# ML estimates for materials that may not exist (not calculations)

Mn3NbO8 in Immm
functional: ML-DFT-HSE06
formation energy: -2.0 eV atom⁻¹

Ca14Y13 in Pm-3m
functional: ML-DFT-r2SCAN
shear modulus: 15 GPa

Nb2Rh4Ga3Ge in P-4m2
functional: ML-DFT-r2SCAN
plasma energy: 3.6 eV

La3Mn2ZnO6(0 0 1) surface in Amm2
functional: ML-DFT-r2SCAN
adsorption energy E_ads of F at the r2SCAN level: -2.3 eV

Se2H5RbO2 in Pbca
functional: ML-r2SCAN+rVV10
effective mass of a hole (m*h): 5 m_e

1L WS2/TaC (100) interface
functional: ML-r2SCAN+rVV10 with HSE06 band edges
remark: this method failed a lab check
n-type SBH: 0.2 eV

Mn2CoAl in F-43m
functional: ML-DFT-r2SCAN
plasma energy: 2.4 eV

ZnAl2SiN4 in P2_1
functional: ML-DFT-HSE06
predicted energy band gap: 5.2 eV

MgRh/CdS (000-1) interface
functional: ML-DFT-r2SCAN
interface energy E_int: -0.1 J/m2

MgF2 (100)/KPrS2 (0001) stack
functional: ML-r2SCAN+rVV10
remark: this method failed a lab check
W_sep: 0.1 J/m2

K2U2GeSe6 in C2/m
functional: ML-DFT-HSE06
predicted energy band gap: 1.6 eV

Ga0.75Al0.25As/In0.3125Al0.625Ga0.0625As0.9375P0.0625 heterojunction (substrate: GaAs(001))
functional: ML-HSE06+SOC
remark: this method failed a lab check
valence band step from In0.3125Al0.625Ga0.0625As0.9375P0.0625 to Al0.25Ga0.75As: 0.1 eV

Bi31RuO48 in R3
functional: ML-DFT-HSE06
clamped-ion dielectric permittivity ε(∞): 5.6

Mn2Pt9Cu in P4/mmm
functional: ML-DFT-r2SCAN
formation energy: -0.4 eV atom⁻¹

GeSi3O8 in P3221, Sb on Ge's site
functional: ML-r2SCAN with HSE06 band edges
remark: further charges may be stable
acceptor level (0/-1) above Ev: 4.3 eV

ScIrO4 in P2_1/c
functional: ML-DFT-r2SCAN
bulk elastic modulus: 202 GPa